the Si0.8125Ge0.125Sn0.0625/Si1−xGex (x = 0.125) interface on a (001) GaAs0.5Sb0.5 substrate was studied in ML-HSE06 + spin-orbit coupling, where its estimated band gap of Si0.875Ge0.125 equals 0.378 eV.